Predictions of a model fitted to DFT for possibly hypothetical materials (not calculations):

Calculations on amorphous As52Ge11Se37 with ML-DFT-HSE06 (remark: a learned potential made the glass) yield a predicted E_g (without band tails) of 1.93 eV. With ML-r²SCAN+rVV10 with HSE06 band edges, we obtain for a substitutional strontium impurity at the silver site in Ag2In2TeSe3 (C2, monoclinic) (in the growth that favours it most) (remark: further charges may be stable) a formation energy for E_F in the middle of the band gap of 1.18 eV.